formula & space group & case & functional & remark & result \\
\hline
calcium chromate (100) covered by calcium tungstate (001) & - & - & ML-r²SCAN+rVV10 with HSE06 band edges & - & valence offset (film less substrate) -0.09 eV \\
O₇P₂Si & P6₃/m & B_Si defect, in the growth limit that most favours this defect & ML-r²SCAN with HSE06 band edges & further charges may be stable & formation energy with Fermi level in mid gap 1.77 eV \\
amorphous Ge₀.₃₄Se₀.₄₉S₀.₁₇ & - & - & ML-r2SCAN & a learned potential made the glass & static dielectric constant 8.1 \\
ErTe₂Tl & R3̄m & Ni_Te defect & ML-DD-RSH-CAM & further charges may be stable; 4f levels left out & transition level above valence band (0/-1) 0.26 eV \\
CuGeV & I4/mmm & copper–germanium anti-site defect pair, charge: 0 & ML-r2SCAN & - & energy to exchange two nearby atoms 1.18 eV \\
P4/nmm HfSiS(001) on Pm-3m RuAl(100) & - & - & ML-r²SCAN+rVV10 & this method failed a lab check & work of separation 3.07 J/m² \\
ErAlGe & Cmcm & - & ML-r2SCAN & - & shear modulus 63 GPa \\
O₃₂Sn₇TcW₈ & C2 & - & ML-r2SCAN & - & formation energy -1.97 eV per atom \\
Ca₂₄Hf₃NbO₃₂ & P4/mmm & - & ML-HSE06 & - & predicted band gap 1.81 eV \\
GeNa₂O₆W & Pm & - & ML-HSE06 & - & predicted band gap 3.57 eV \\
Ag₃LiTe₂ & Pn3̄m & - & ML-r²SCAN+rVV10 & - & shear modulus 13.3 GPa \\
amorphous Hf₀.₃₈Sr₀.₃₇B₀.₂₅O₁.₅ & - & - & ML-r²SCAN+rVV10 & a learned potential made the glass & formation energy -3.35 eV/atom \\
AgZrGa & F-43m & - & ML-r2SCAN & - & predicted band gap 0.30 eV \\
Mg on β-Ga2O3(001) & - & - & ML-r²SCAN with HSE06 band edges & this method failed a lab check & electron barrier -0.15 eV \\
F₅MoSr & C2/c & - & ML-r²SCAN+U & without LO-TO splitting & highest zone-center phonon 572 cm⁻¹ \\
O₄Se₆Si₅ & P6̄m2 & - & ML-r²SCAN, quasi-harmonic to first order & - & mean linear thermal expansion at 300 K by r2SCAN 11.0 10⁻⁶/K \\
Se & Fm-3m & dilute Sr solute & ML-r2SCAN & - & heat of solution from its element -3.14 eV \\
amorphous Sn₀.₁₇Ge₀.₁Sb₀.₂₉Te₀.₄₄ & - & - & ML-r²SCAN+rVV10 & a learned potential made the glass & Young's modulus 26.5 GPa \\
Al₀.₈₁₂₅Ga₀.₁₈₇₅As/In₀.₂₅Al₀.₇₅As, pseudomorphic on GaAs(001) & - & - & ML-HSE06 with spin–orbit coupling & this method failed a lab check & electron barrier from the first layer into the second -0.04 eV \\
gallium nitride–Mg₀.₇Nb₀.₃O₁.₄₅ interface & - & - & ML-r²SCAN with hybrid band edges & a learned potential made the glass; this method failed a lab check & electron barrier 1.18 eV \\
C₅La₂NPTi₃ & Pnma & - & ML-r2SCAN & - & predicted band gap 0.00 eV \\
Li₂S & Fm3̄m & In_S defect & ML-HSE06 & further charges may be stable & transition level above valence band (0/-1) 3.09 eV \\
double perovskite LaMgNaO₆W & P2₁ & - & ML-r2SCAN & without LO-TO splitting & highest zone-center phonon 854 cm⁻¹ \\
copper gallium sulfide (101)/Ba₃As₂O₈(011̄2) stack & - & - & ML-r²SCAN+rVV10 & this method failed a lab check & work of separation 0.79 J/m² \\